Machine-learning estimates, not calculations

wurtzite zinc monoxide, defect pair of a vacant Zn site and Be at an interstitial site by ML-predicted HSE06 → pairing energy ((Va_Zn–Be_i)^0 formed from Va_Zn^2- + Be_i^2+, positive means attraction) 4.15 eV
4H-carborundum [P63mc], defect pair of an I-on-C substitution and a vanadium-on-Si substitution by ML-predicted HSE06 → pairing energy ((I_C–vanadium_Si)^- formed from I_C^0 + vanadium_Si^-, positive means attraction) 1.41 eV
wurtzite gallium mononitride [P63mc], defect pair of a Sc-on-Ga substitution and O at an interstitial site by estimated HSE06 → pairing energy ((Sc_Ga–O_i)^2- formed from Sc_Ga^0 + O_i^2-, positive means attraction) 0.81 eV
β-gallium sesquioxide [C2/m], defect pair of a Ca-on-Ga substitution and an Y-on-Ga substitution by ML-HSE06 (remark: shallow levels aren't counted) → (0/−) defect level below the bottom of the conduction band 3.33 eV
rutile (titanium(IV) oxide), defect pair of a Cl-on-O substitution and a Hf-on-Ti substitution by ML-HSE06 → pairing energy (Fermi level at the host's own trapped hole's level, positive means attraction) -0.17 eV
rhombohedral yttrium oxide fluoride, Br_i migration, q = +1 by estimated r2SCAN → migration barrier 1.27 eV
corundum aluminum(III) oxide, C_i migration, q = +2 by estimated r2SCAN → migration barrier 3.28 eV
zinc-blende gallium monoarsenide, defect pair of a B-on-Ga substitution and K at an interstitial site by ML-estimated HSE06 → pairing energy ((B_Ga–K_i)^+ formed from B_Ga^0 + K_i^+, positive means attraction) -0.06 eV